Output of a DFT surrogate for known or invented materials (not first-principles results)

## ScCu2Sb (P4/mmm)
ML-r²SCAN results
ε2^inter(2 eV): 20

## Mg2ZrHf (P4mm)
ML-r²SCAN results
ε2^inter(2 eV): 28

## Y4TeSe3 (Pmmm)
ML-r²SCAN results
ε2^inter(2 eV): 2.8

## Ag4I5 (P-1)
ML-r2SCAN+rVV10 results
ε2^inter(2 eV): 0.7